interface of InGaAs (50% In) with InAlP (68.75% In) on Si₀.₇₅Ge₀.₂₅(001) by ML-HSE06 + spin-orbit coupling (remark: this method failed a lab check) -> conduction band lineup (In₀.₆₈₇₅Al₀.₃₁₂₅P measured from In₀.₅Ga₀.₅As) 0.46 eV
Zn0.3125Cd0.6875S0.4375Te0.5625/Al0.875Ga0.125Sb on ZnTe(001) by ML-HSE06 + spin-orbit coupling (remark: this method failed a lab check) -> conduction band lineup (Al₀.₈₇₅Ga₀.₁₂₅Sb measured from Zn₀.₃₁₂₅Cd₀.₆₈₇₅S₀.₄₃₇₅Te₀.₅₆₂₅) 0.80 eV
interface of In₀.₀₆₂₅Ga₀.₉₃₇₅As₀.₈₁₂₅Sb₀.₁₈₇₅ with Al₀.₇₅Ga₀.₂₅As₀.₅Sb₀.₅ on MgTe(110) by ML-HSE06 + spin-orbit coupling (remark: this method failed a lab check) -> conduction band lineup (Al₀.₇₅Ga₀.₂₅As₀.₅Sb₀.₅ measured from In₀.₀₆₂₅Ga₀.₉₃₇₅As₀.₈₁₂₅Sb₀.₁₈₇₅) 1.01 eV
interface of GaAsP (93.75% P) with AlGaP (93.75% Al) on In₀.₃₁₂₅Ga₀.₆₈₇₅P(001) by ML-HSE06 + spin-orbit coupling (remark: this method failed a lab check) -> conduction band lineup (Al₀.₉₃₇₅Ga₀.₀₆₂₅P measured from GaAs₀.₀₆₂₅P₀.₉₃₇₅) -0.41 eV
In0.1875Al0.8125As0.625P0.375/Al0.875Ga0.125As0.875Sb0.125 on GaAs(001) by ML-HSE06 + spin-orbit coupling (remark: this method failed a lab check) -> conduction band lineup (Al₀.₈₇₅Ga₀.₁₂₅As₀.₈₇₅Sb₀.₁₂₅ measured from In₀.₁₈₇₅Al₀.₈₁₂₅As₀.₆₂₅P₀.₃₇₅) 0.04 eV
interface of InAs with GaAsP (75% P) on GaP(110) by ML-HSE06 + spin-orbit coupling (remark: this method failed a lab check) -> conduction band lineup (GaAs₀.₂₅P₀.₇₅ measured from InAs) 1.10 eV
CdS0.1875Te0.8125/Cd0.8125Mg0.1875Te on CdTe(110) by ML-HSE06 + spin-orbit coupling (remark: this method failed a lab check) -> conduction band lineup (Cd₀.₈₁₂₅Mg₀.₁₈₇₅Te measured from CdS₀.₁₈₇₅Te₀.₈₁₂₅) 0.47 eV
interface of GaPSb (81.25% Sb) with In₀.₆₈₇₅Al₀.₃₁₂₅As₀.₁₈₇₅Sb₀.₈₁₂₅ on GaSb(001) by ML-HSE06 + spin-orbit coupling (remark: this method failed a lab check) -> conduction band lineup (In₀.₆₈₇₅Al₀.₃₁₂₅As₀.₁₈₇₅Sb₀.₈₁₂₅ measured from GaP₀.₁₈₇₅Sb₀.₈₁₂₅) 0.14 eV
interface of InGaAs (43.75% In) with MgSe on GaP(001) by ML-HSE06 + spin-orbit coupling (remark: this method failed a lab check) -> conduction band lineup (MgSe measured from In₀.₄₃₇₅Ga₀.₅₆₂₅As) 0.34 eV
interface of AlAsP (75% P) with ZnMgSe (81.25% Zn) on GaAs(001) by ML-HSE06 + spin-orbit coupling (remark: this method failed a lab check) -> conduction band lineup (Zn₀.₈₁₂₅Mg₀.₁₈₇₅Se measured from AlAs₀.₂₅P₀.₇₅) 0.22 eV
interface of Al₀.₆₈₇₅Ga₀.₃₁₂₅P₀.₂₅Sb₀.₇₅ with InAlAs (62.5% In) on InP(001) by ML-HSE06 + spin-orbit coupling (remark: this method failed a lab check) -> conduction band lineup (In₀.₆₂₅Al₀.₃₇₅As measured from Al₀.₆₈₇₅Ga₀.₃₁₂₅P₀.₂₅Sb₀.₇₅) -0.59 eV
interface of Ge with SiGe (96.875% Ge) on GaAs(001) by ML-HSE06 + spin-orbit coupling (remark: this method failed a lab check) -> conduction band lineup (Si₀.₀₃₁₂₅Ge₀.₉₆₈₇₅ measured from Ge) 0.00 eV
In0.5Al0.1875Ga0.3125As/Hg0.1875Cd0.8125S on ZnTe(001) by ML-HSE06 + spin-orbit coupling (remark: this method failed a lab check) -> conduction band lineup (Hg₀.₁₈₇₅Cd₀.₈₁₂₅S measured from In₀.₅Al₀.₁₈₇₅Ga₀.₃₁₂₅As) -0.11 eV
interface of Zn₀.₄₃₇₅Mg₀.₅₆₂₅S₀.₅₆₂₅Te₀.₄₃₇₅ with InAlP (81.25% In) on InP(110) by ML-HSE06 + spin-orbit coupling (remark: this method failed a lab check) -> conduction band lineup (In₀.₈₁₂₅Al₀.₁₈₇₅P measured from Zn₀.₄₃₇₅Mg₀.₅₆₂₅S₀.₅₆₂₅Te₀.₄₃₇₅) -0.50 eV
In0.5Ga0.5As0.75P0.25/In0.875Al0.125As0.4375P0.5625 on GaAs(001) by ML-HSE06 + spin-orbit coupling (remark: this method failed a lab check) -> conduction band lineup (In₀.₈₇₅Al₀.₁₂₅As₀.₄₃₇₅P₀.₅₆₂₅ measured from In₀.₅Ga₀.₅As₀.₇₅P₀.₂₅) 0.06 eV
interface of In₀.₁₈₇₅Ga₀.₈₁₂₅As₀.₅₆₂₅P₀.₄₃₇₅ with AlGaAs (18.75% Al) on GaAs(001) by ML-HSE06 + spin-orbit coupling (remark: this method failed a lab check) -> conduction band lineup (Al₀.₁₈₇₅Ga₀.₈₁₂₅As measured from In₀.₁₈₇₅Ga₀.₈₁₂₅As₀.₅₆₂₅P₀.₄₃₇₅) 0.07 eV